Properties predicted by machine learning for known or invented materials (not first-principles results):

Task: estimate the ML-HSE06 + SOC result for the InAs/GaAs₁₋ₓSbₓ (x = 0.4375) heterojunction (substrate: InP(001)) (remark: this method failed a lab check).
Answer: conduction band offset E_c(GaAs₀.₅₆₂₅Sb₀.₄₃₇₅) − E_c(InAs) 0.58 eV

Task: estimate the ML-r2SCAN+rVV10 result for the Pt(100)/single-layer PdSe₂ junction.
Answer: unrelaxed interfacial cleavage energy 2.27 J m⁻²

Task: estimate the ML-r²SCAN result for SrY2S3 (P-3m1).
Answer: modulus of elasticity in shear 46.8 GPa

Task: estimate the ML-r2SCAN+U result for SnLiO₂Br (No. 63).
Answer: predicted energy gap 2.57 eV

Task: estimate the ML-r²SCAN result for BaCa₂B₃Os₃ (No. 115).
Answer: modulus of elasticity in shear 29.7 GPa

Task: estimate the ML-HSE result for a fluorine dopant on a sulfur site (F_S) in zirconium trisulphide (No. 11) (remark: further charges may be stable).
Answer: (0/-) defect level above the top of the valence band 1.87 eV

Q: What does ML-r2SCAN+rVV10 give for two-layer K₂TeO₃ (remark: this method failed a lab check)?
A: The energy per unit area required to separate the layers is 0.300 J m⁻².

Q: What does ML-r2SCAN+rVV10 give for two-layer CdCl₂ (remark: this method failed a lab check)?
A: The energy per unit area required to separate the layers is 0.181 J m⁻².